A machine-learned model estimated all of the following values to approximate the stated functional; they are not calculations or measurements. Some random noise has been added.

The ML-estimated DFT-HSE06 binding energy (positive if they attract) (between neutral defects) for Cl replacing As next to Mg replacing Al in zinc-blende AlAs is 2.61 eV.
Modelling one vanadium atom in an interstitial position attached to a cluster of two Ga substituted next to a vacancy in diamond-cubic Ge (Fd-3m, #227) with ML-estimated DFT-HSE06, one finds that the attachment energy (one extra neutral interstitial joining a neutral cluster, positive if bound) is 2.7 eV.
Turning to an interface holding hydrogen at a dose of 9.7e14 cm^-2 between Rh (001) and O-terminated PdCoO₂ (0001) (delafossite type) (remark: this method has passed no lab check, and failed one on pairs that react), the ML-estimated r2SCAN+rVV10 relaxed interfacial work of separation amounts to about 1.8 J m⁻².
Within ML-estimated DFT-HSE06, the complex binding energy for neutral pair from neutral constituents (positive = bound) for a Be-on-Zn substitution complexed with interstitial Pt in cubic zinc telluride comes to about 0.24 eV.
Here the vacancy-dopant cluster binding energy (amount by which the neutral cluster lies below all its isolated neutral parts) for a single NMg2V defect in Si is given by ML-estimated DFT-HSE06 as 5.6 eV.
The ML-estimated DFT-r2SCAN functional places the segregation energy (negative when the best interface site is more stable than a site inside the semiconductor) for tellurium occupying one Si site at the IrO₂ (rutile type)/Si (001) interface (remark: an idealized interface) at -2.35 eV.
Note that the ML-estimated DFT-HSE06 stepwise interstitial binding energy for one fluorine atom in an interstitial position added to the dopant-decorated vacancy Sb4V in diamond cubic Si (remark: all defects neutral) is 0.65 eV.
As for a substitutional selenium atom sitting between the Er₅Si₃ (Mn5Si3 type) film and the Si (111) surface (remark: an idealized interface), the bulk-to-interface transfer energy (dopant energy at the best interface site minus that in the semiconductor) with ML-estimated DFT-r2SCAN comes out at -3.8 eV.
We consider the Pt (001)/RuO₂ (110) (rutile type) junction incorporating boron at 1/4 monolayer coverage (remark: this method has passed no lab check, and failed one on pairs that react), for which the ML-estimated r2SCAN+rVV10 film-substrate work of separation (including relaxation, with the impurity remaining on the surface where it is more stable) is about 2.1 J m⁻².
The predicted segregation energy per dopant atom for Sb (arsenic type) on Si (001) with tin at a site normally held by Si at the interface (remark: an idealized interface), using ML-estimated DFT-r2SCAN, is about -0.4 eV.
The ML-estimated DFT-HSE06 number for the binding energy (positive if they attract) (between neutral defects) of the $\mathrm{Ta_{Si}}$–$\mathrm{Mg_{Si}}$ complex in diamond cubic Si is about 2.7 eV.
At the ML-estimated DFT-r2SCAN level, the bulk-to-interface segregation energy for substitutional tin in the interfacial region of a-Y₀.₆B₀.₄O₁.₅/Si (001) (remark: an idealized interface; a learned potential made the glass) is 0.11 eV.
If you need the interstitial binding energy (relative to the existing neutral cluster and a distant neutral interstitial, positive if bound) for the dopant-decorated vacancy TeV in diamond cubic Si (Fd-3m) with aluminum at an interstitial site attached, ML-estimated DFT-HSE06 gives 5.3 eV.
Going by ML-estimated DFT-r2SCAN, the relaxed separation energy per unit area for W (110) on SiO₂ (101) (α-cristobalite structure) with 3.7 atoms of chlorine per square nanometre trapped beneath the film (remark: not checked against measurements) should be 0.2 J m⁻².
